Output of a DFT surrogate (not calculations)

[ML-HSE06 hybrid DFT] Ba2F6OV in Cc: estimated band gap = 3.73 eV
[ML-HSE06 hybrid DFT] S6Sc2SrTi in P-31m: estimated band gap = 1.89 eV
[ML-HSE06 hybrid DFT] Na2S3Zr in Cmcm: estimated band gap = 2.47 eV
[ML-GW (G0W0 from r2SCAN)] SrFeOTe in P63mc: estimated band gap = 1.80 eV
[ML-HSE06 hybrid DFT] RbZnInSe3 in P21/c: estimated band gap = 2.49 eV
[ML-HSE06 hybrid DFT] AlAsSZn in Pca21: estimated band gap = 2.83 eV
[ML-HSE06 hybrid DFT] Er6HfIn2S18Ti2 in P-31m (remark: 4f levels left out): estimated band gap = 1.84 eV
[ML-HSE06 hybrid DFT] Gd2Ni12P7 in P-6: estimated band gap = 0.00 eV
[ML-HSE06 hybrid DFT] IrPdPt in P3m1: estimated band gap = 0.00 eV
[ML-HSE06 hybrid DFT] MgTh(BO3)2 in Pmn21: estimated band gap = 6.53 eV
[ML-HSE06 hybrid DFT] Ag5Cl2F3 in C2/m: estimated band gap = 1.63 eV
[ML-HSE06 hybrid DFT] As4Mo5 in C2/m: estimated band gap = 0.00 eV
[ML-HSE06 hybrid DFT] Cl6CsLiTh in Fddd: estimated band gap = 6.15 eV
[ML-HSE06 hybrid DFT] HfLa2Rh2 in C2/c: estimated band gap = 0.00 eV
[ML-HSE06 hybrid DFT] MgO24Sb14Tc in P1: estimated band gap = 2.76 eV
[ML-HSE06 hybrid DFT] As2MgSi in Pna21: estimated band gap = 2.14 eV